Neural-network predictions for possibly hypothetical materials.

Task: estimate the ML-r2SCAN with HSE06's shift result for amorphous InMgZrOx (In:Mg:Zr = 55:31:14) (remark: a learned potential made the glass; this method failed a lab check).
Answer: predicted Tauc gap 3.0 eV